ML-HSE06, on the structure from r²SCAN predicts that Mn4CuSi4Ni2O16 [P21/c] has a high-frequency dielectric constant of 3.5.
ML-HSE06 with spin–orbit coupling gives the HgMgTe (62.5% Hg)/ZnMgTe (18.75% Zn) heterojunction, coherently strained to (001)-oriented CdTe (remark: this method failed a lab check) a conduction band discontinuity ΔE_c (positive if higher in Zn0.1875Mg0.8125Te) of 1.3 eV.
ML-r²SCAN+rVV10 with HSE06 band edges predicts that the ZrW2(111)/ZnO(10-10) contact (remark: this method failed a lab check) has an n-type Schottky barrier of -0.1 eV.
ML-r²SCAN+rVV10 gives AuGeBi [R-3m] an estimated band gap E_g of 0.0 eV.
ML-r2SCAN gives Hf2Cu3In3 [R32] an estimated band gap E_g of 0.0 eV.
ML-DD-RSH-CAM predicts that B incorporated on the As sublattice (B_As) in ZnAlAsSe [R3m] (remark: further charges may be stable) has an acceptor ionization energy (0/-) of 0.4 eV.
ML-r2SCAN predicts that KBiO2 [C2/c] has a high-frequency dielectric constant of 3.9.
ML-r2SCAN gives GeSi2As4 [I-42m] a rigidity modulus of 39 GPa.
ML-r2SCAN predicts that ordered Ti0.25Hf0.75O2 [Immm] has an average linear thermal expansion coefficient at 300 K of 6 ppm/°C.
ML-r2SCAN predicts that Li3FeCr2O6 [C2/m] has a high-frequency dielectric constant ε_∞ (r2SCAN) of 4.9.
ML-r2SCAN predicts that Ca2AuZnSn2 [P-6m2] has a formation energy from the elements of -0.7 eV atom⁻¹.
ML-HSE06 gives Ru vacancy in RuSi4P4 [P1] (remark: further charges may be stable) an acceptor ionization energy (0/-) of 1.3 eV.
ML-r²SCAN+rVV10 gives Zn26SnS27 [F-43m] a compression modulus of 77 GPa.
ML-r2SCAN gives CaZr(AsO4)2 [P-1] (at T = 300 K) a lattice thermal conductivity κ_pure of isotopically pure material of 2.5 W/(m K).
ML-r2SCAN predicts that Ti16SiC8As7 [P-6m2] has a rigidity modulus of 111 GPa.
ML-r²SCAN+rVV10 predicts that a (31-1)-oriented CoZn2InSe4 surface [Cm] has a surface formation energy of 0.5 J m-2.
ML-r²SCAN+U predicts that a (101)-oriented Sr2MnSO6 surface [I4/m] (from the bulk band edges) has a valence band maximum below the vacuum level of 3.4 eV.
ML-r²SCAN+U gives BeNi2O3 [C2/m] an estimated band gap E_g of 3.7 eV.
ML-RPBE gives a (103)-oriented ScCo2Rh2 surface [I4/mmm] an adsorption energy of OH calculated with the RPBE functional of -1.0 eV.
ML-r²SCAN+rVV10 with HSE06 band edges gives a film of cubic CuI(110) on GaP(110), coincidence cell 2 a valence band discontinuity ΔE_v (positive if higher in CuI) of 0.1 eV.
ML-r2SCAN predicts that the AgSn–ZrO2 interface (remark: a learned potential made the glass; this method failed a lab check) has an effective work function of the metal on the dielectric of 4.2 eV.
ML-r²SCAN on a learned potential's paths predicts that Ca vacancy hopping in Ca2HoNbS6 [C2/m] (ion charge: 2, path: the easiest) has a diffusion barrier of 1.0 eV.
ML-HSE06 with spin–orbit coupling predicts that the InAlAs (6.25% In)/AlGaAs (50% Al) heterojunction, coherently strained to (001)-oriented InP (remark: this method failed a lab check) has a valence band discontinuity ΔE_v (positive if higher in In0.0625Al0.9375As) of -0.3 eV.
ML-r2SCAN predicts that Ba8Zr4Ga9W6C9 [P6_3mc] has a rigidity modulus of 45 GPa.
ML-HSE06, on the structure from r²SCAN predicts that ScFe3Se6 [P21/c] has a high-frequency dielectric constant (HSE06) of 12.
ML-r2SCAN predicts that Ti2Ni2Ga [P4_2/mnm] has an unscreened plasma frequency of 3.1 eV.
ML-r²SCAN+D3 gives amorphous Ge11Ga15Te74 (remark: a learned potential made the glass) an estimated band gap excluding tail states of 0.9 eV.
ML-r²SCAN with hybrid band edges gives 4H-SiC with a Zr0.9Dy0.1O1.95 overlayer (remark: a learned potential made the glass; this method failed a lab check; 4f levels left out) a conduction band offset (Zr0.9Dy0.1O1.95 relative to 4H-SiC) of 0.3 eV.
ML-r²SCAN with hybrid band edges predicts that amorphous Ge1O1.71N0.19 on Si (remark: a learned potential made the glass; this method failed a lab check) has a conduction band offset (Ge1O1.71N0.19 relative to Si) of 0.4 eV.
ML-r²SCAN+rVV10 predicts that HgF2(110)/Cu3TaS4(110) (remark: this method failed a lab check) has a work of separation of 1.2 J m-2.
ML-r2SCAN gives V12CuSi3 [Pmmm] an unscreened plasma frequency of 2.4 eV.
ML-r²SCAN, quasi-harmonic to first order gives Sr6Hf3CdFe2O16 [P21/m] a direction-averaged linear expansion coefficient α_L(300 K) computed with the r2SCAN functional of 10 ppm/°C.